Estimates for ideal, clean interfaces

formula	method	interfacial work of separation [J m-2]
Bi₂Ru₂O₇ (111) grown on MgAg (111)	ML-estimated r2SCAN+rVV10	2.61